{"formula": "La3Sc4AgIr12C3", "sg": "I4/mmm", "case": "(1 1 0) face", "xc": "ML-DFT-r2SCAN", "surface formation energy [J/m²]": 1.77}
{"formula": "Gd3Li2Zn4", "sg": "C2/m", "xc": "ML-DFT-r2SCAN", "Drude plasma energy ħΩ_p [eV]": 3.22}
{"formula": "ZnSi3ON4", "sg": "Cc", "xc": "ML-DFT-r2SCAN", "CBM effective mass [mₑ]": 0.45}
{"formula": "Mg7BaPt2O12", "sg": "R32", "xc": "ML-DFT-r2SCAN", "remark": "without LO-TO splitting", "ω_max(Γ) [1/cm]": 673}
{"formula": "amorphous Zr0.51Al0.33Hf0.16O1.83", "xc": "ML-r²SCAN+rVV10", "remark": "a learned potential made the glass", "formation energy E_f [eV atom⁻¹]": -3.55}
{"formula": "InS", "sg": "Pnnm", "case": "(010) surface, from the bulk band edges", "xc": "ML-DFT-r2SCAN", "ionization potential [eV]": 6.63}
{"formula": "Ba8Se", "sg": "P-62m", "xc": "ML-DFT-r2SCAN", "intrinsic resistivity at 300 K [μΩ·cm]": 109}
{"formula": "LaRh2Sb2", "sg": "P4/nmm", "case": "single Sb ↔ Rh site swap, charge: 0", "xc": "ML-DFT-r2SCAN", "energy cost of swapping two nearby atoms [eV]": 2.25}
{"formula": "Rb3Mn2Br2Cl5", "sg": "I4/mmm", "xc": "ML-r²SCAN+U+rVV10", "CBM effective mass [mₑ]": 1.15}
{"formula": "amorphous Al57Ni40N3 oxide", "xc": "ML-r²SCAN+rVV10", "remark": "a learned potential made the glass", "dens. [g/cc]": 3.94}
{"formula": "Sn(100) on Y2SiO5(−111) (X2 oxyorthosilicate structure)", "xc": "ML-r²SCAN+rVV10 with HSE06 band edges", "n-type Schottky barrier [eV]": 2.92}
{"formula": "AgZnPO4", "sg": "P2_1/c", "case": "bromine atom occupying an oxygen lattice site, at the chemical potential limit most favorable to the defect", "xc": "ML-r²SCAN with HSE06 band edges", "remark": "further charges may be stable", "formation energy for E_F in the middle of the band gap [eV]": 2.50}